Estimated by a model fitted to DFT

crystal & symmetry & case & method & remark & result \\
\hline
4H-silicon carbide & - & vanadium incorporated on the silicon sublattice paired with iron incorporated on the carbon sublattice & surrogate HSE06 & shallow levels aren't counted & transition level ε(0/-) measured down from the CBM 1.18 eV \\
β-Si3N4 & P63/m & Mg on Si's site next to Ta on Si's site & surrogate HSE06 & shallow levels aren't counted & transition level ε(0/-) measured down from the CBM 4.9 eV \\
aluminum nitride (AlN) & - & hydrogen interstitial defect paired with tin incorporated on the aluminum sublattice & estimated HSE06 & shallow levels aren't counted & transition level ε(2+/0) measured down from the CBM 3.16 eV \\
monoclinic HfO2 & P21/c & interstitial H next to interstitial vanadium (V, which isn't a vacancy) & surrogate HSE06 & shallow levels aren't counted & transition level ε(-/2-) measured down from the CBM 0.47 eV \\
gallium(III) nitride (GaN) & - & rhenium incorporated on the gallium sublattice paired with manganese incorporated on the gallium sublattice & ML-estimated HSE06 & shallow levels aren't counted & transition level ε(+/0) measured down from the CBM 1.3 eV \\